Estimates for ideal, clean interfaces

cubic ScS(100) on a rhombohedral KSmS2(10-14) substrate by surrogate r2SCAN+rVV10 (remark: this method failed a lab check: work of separation) => ideal work of separation 0.5 J m-2
pyrite-type PdSb2(111) on a tetragonal CoSn2(110) substrate by surrogate r2SCAN+rVV10 => ideal work of separation 2.21 J m-2